Surrogate-model predictions

formula; theory; remark; W_sep [J/m2]
P-6m2 NbN(10-11) on Fm-3m TiN(100); estimated r²SCAN+rVV10; -; 2.48
cubic TaIr3(110)/palmierite-type Ba3P2O8(0001) junction; estimated r²SCAN+rVV10; this method failed a lab check: work of separation; 0.89